{"formula": "Er7Cu7B7Rh16W", "sg": "R-3m, no. 166", "xc": "ML-r²SCAN", "plasma frequency [eV]": 2.61}
{"formula": "Co8NbMg3", "sg": "Pmm2, no. 25", "xc": "ML-r²SCAN", "plasma frequency [eV]": 3.26}
{"formula": "Au4AgMnY2", "sg": "Pnma, no. 62", "xc": "ML-r²SCAN", "plasma frequency [eV]": 3.50}
{"formula": "W12RuIr2Cu6Ti3", "sg": "P-42m, no. 111", "xc": "ML-r²SCAN", "plasma frequency [eV]": 3.32}
{"formula": "Au2BaAsSe4", "sg": "I222, no. 23", "xc": "ML-r2SCAN+rVV10", "plasma frequency [eV]": 1.70}
{"formula": "Fe5Y2B4", "sg": "Fmmm, no. 69", "xc": "ML-r²SCAN", "plasma frequency [eV]": 2.43}
{"formula": "Ga3Pd4LaSr2", "sg": "P-4m2, no. 115", "xc": "ML-r²SCAN", "plasma frequency [eV]": 3.48}
{"formula": "InSb2S4", "sg": "R-3m, no. 166", "xc": "ML-r²SCAN", "plasma energy in r2SCAN [eV]": 2.67}
{"formula": "PdCu11Ga9Sc2La", "sg": "C2, no. 5", "xc": "ML-r²SCAN", "plasma frequency [eV]": 3.80}
{"formula": "Pt3Pd3Ga16In3Y3", "sg": "R-3m, no. 166", "xc": "ML-r²SCAN", "plasma frequency [eV]": 3.82}
{"formula": "Hf6RhSe2", "sg": "P-62m", "xc": "ML-r²SCAN", "plasma frequency [eV]": 3.55}
{"formula": "CaFe6Si6", "sg": "P6/mmm", "xc": "ML-r²SCAN", "plasma frequency [eV]": 1.76}
{"formula": "ZrPtY2", "sg": "P4/mmm, no. 123", "xc": "ML-r²SCAN", "plasma frequency [eV]": 3.95}
{"formula": "Y5Ni2Pd", "sg": "I4/mcm", "xc": "ML-r²SCAN", "plasma frequency [eV]": 2.17}
{"formula": "Rh5Tm2B2Sb", "sg": "P4/mbm, no. 127", "xc": "ML-r²SCAN", "plasma frequency [eV]": 3.43}
{"formula": "Ni2Y", "sg": "P6_3/mmc, no. 194", "xc": "ML-r²SCAN", "plasma frequency [eV]": 2.81}
{"formula": "Ca2SrGe2", "sg": "I4/mmm, no. 139", "xc": "ML-r²SCAN", "plasma energy in r2SCAN [eV]": 1.78}
{"formula": "Fe3CaSi2", "sg": "P-62m, no. 189", "xc": "ML-r²SCAN", "plasma energy in r2SCAN [eV]": 2.62}
{"formula": "YGaTe", "sg": "P-3m1", "xc": "ML-r2SCAN, from the Fermi surface", "mean plasma frequency [eV]": 1.60}
{"formula": "AlAu3Zn3", "sg": "C2/m, no. 12", "xc": "ML-r²SCAN", "plasma frequency [eV]": 6.72}
{"formula": "Au2NiMg5", "sg": "Pbam, no. 55", "xc": "ML-r²SCAN", "plasma frequency [eV]": 5.63}
{"formula": "Fe3NiAs8", "sg": "Cmmm", "xc": "ML-r²SCAN", "plasma frequency [eV]": 2.33}
{"formula": "GaY2S", "sg": "Cmcm, no. 63", "xc": "ML-r2SCAN+rVV10", "plasma frequency [eV]": 3.17}
{"formula": "Y3Pd5Al6", "sg": "Fmm2", "xc": "ML-r²SCAN", "plasma frequency [eV]": 3.25}